Machine-learning estimates, not calculations

theta-Al2O3, B_Al-Co_i complex by surrogate HSE06 (remark: shallow levels aren't counted) -> 0/-1 level relative to the VBM 5.97 eV